Estimates, from a fitted model

# ML-estimated thermal conductivity λ [W/(m K)]; ML-estimated enthalpy of formation ΔH_f [eV per atom]; ML-estimated Debye θ [K]
ZrSe2.55Ti0.45 is 2.65 -1.45 232
Co0.96Ta3S5.7Se0.3 is 3.15 -1.11 301
InEr3S6 is 1.65 -1.92 265
Ca0.25Cd0.75O is 4.84 -1.83 387
Pb2KBr5 (I4/mcm, #140) is 0.389 -1.23 124
W2RuO8 is 4.72 -1.85 349
Li11Ge2Bi3S14 is 0.96 -0.97 280
Zr1.12Ru0.245Ir0.735Sb0.9 (F-43m, #216) is 6.0 -0.92 261
Lu0.06Bi0.94BSb2O8 is 2.65 -1.80 376
Cs3LuP2O8 is 1.33 -2.91 281
GaYS3 is 2.02 -1.66 296
Mg2Ge0.82Si0.18 (Fm-3m, #225) is 3.83 -0.34 493
ReH12Al4O is 3.71 -0.37 477
CuHfSb is 16.0 -0.47 278
Y0.14Al0.86N is 4.91 -1.64 745
In2Se2.3S0.7 is 1.17 -0.65 182
Zr0.7Ti0.3RhSb is 7.7 -1.00 328
Ce0.97Hf0.03Gd0.88N (I4/mmm) is 5.4 -1.27 261
HfS5 is 5.1 -0.91 201
Si2Pt3S10 is 19.1 -0.54 251
RbCaCl3 (rubidium calcium chloride) is 1.56 -2.62 230
GaOF (Pmmn, #59) is 12.8 -2.60 523
CuBiSiO is 12.8 -0.71 192
Cl2Nd2O7 (Fd-3m, #227) is 1.76 -1.73 304